Estimates, from a fitted model

# ML-estimated Poisson coefficient; ML-estimated coefficient of thermal conductivity [W/(m K)]; ML-estimated bulk modulus [GPa]; ML-estimated elastic modulus E [GPa]
Sm3NbO7, 0.27, 1.0, 131, 184
Ni4Te3, 0.30, 14, 79, 93
Pr2Nd4Mo8O29, 0.31, 2.0, 103, 112
PtN, 0.33, 76, 228, 202
Ho7In23Co6, 0.28, 25, 81, 107
CoGe2, 0.29, 33, 143, 176
Ti3PbSiN, 0.26, 10, 148, 202
BaB4Pt3S10, 0.29, 2.8, 30.9, 40.8
Bi4Au, 0.39, 12, 49.9, 33.7
SrMg(CO3)2, 0.30, 3.1, 83, 102
TaAl2, 0.24, 22, 152, 224
La0.4Ho2.6NbO7 [C222_1], 0.26, 0.9, 136, 191
Ba9Sc8Hg9C15Co3, 0.27, 1.9, 66, 94
Fe4Ga17Ag, 0.24, 6.1, 89, 149